Machine-learning estimates, not calculations

I4_1/amd YSi2(103)/R-3m CaGa2As2(10-14); ML-r2SCAN+rVV10 (remark: this method failed a lab check: work of separation); W_sep: 0.97 J/m^2
C2/m CuAl(11-2)/P6/mmm TaB2(10-11); ML-r2SCAN+rVV10; W_sep: 2.65 J/m^2
P6/mmm NbB2(10-11)/P2_12_12_1 Ag2SiO3(011); ML-r2SCAN+rVV10 (remark: this method failed a lab check: work of separation); W_sep: 2.01 J/m^2
Fm-3m BaTe(100) on P63mc BeO(11-20); ML-r2SCAN+rVV10; W_sep: 0.36 J/m^2
CuPd(110) bonded to MnP-structured PtSi(210); ML-r2SCAN+rVV10 (remark: this method has passed no lab check, and failed one on pairs that react); W_sep: 3 J/m^2
P6_422 TaSi2(0001)/P-6m2 WN(10-10); ML-r2SCAN+rVV10; W_sep: 2.46 J/m^2
Pnma Ni2Si(001)/R-3m BaGeF6(01-12); ML-r2SCAN+rVV10 (remark: this method failed a lab check: work of separation); W_sep: 0.79 J/m^2
P63/mmc Ti3SiC2(0001) on Pnma CoB(001); ML-r2SCAN+rVV10; W_sep: 6.1 J/m^2
P-3m1 Ta2C(0001)/P6_3mc CdS(0001)A; ML-r2SCAN+rVV10 (remark: this method failed a lab check: work of separation); W_sep: 3.21 J/m^2
Pnnm Zr2Se(010)/P-3m1 SrMg2N2(0001); ML-r2SCAN+rVV10 (remark: this method failed a lab check: work of separation); W_sep: 1.78 J/m^2
P-6m2 MoC(10-10)/Pm-3m YB6(110); ML-r2SCAN+rVV10; W_sep: 4.45 J/m^2
P6_3/mmc ZrNi3(10-10)/I4/mmm SrGa4(101); ML-r2SCAN+rVV10; W_sep: 3.08 J/m^2